Machine-learning estimates for known or invented materials.

largely disordered PtW on amorphous HfSiO4
functional: ML-r2SCAN
remark: a learned potential made the glass
unrelaxed work of separation: 1.75 J/m²

Pb$_{3}$Sn/a-Al$_{2}$O$_{3}$
functional: ML-r2SCAN
remark: a learned potential made the glass
unrelaxed work of separation: 0.27 J/m²

MoPd/a-HfO$_{2}$
functional: ML-r2SCAN
remark: a learned potential made the glass
unrelaxed work of separation: 1.72 J/m²

Ag$_{3}$Tc/a-HfO$_{2}$
functional: ML-r2SCAN
remark: a learned potential made the glass
unrelaxed work of separation: 0.63 J/m²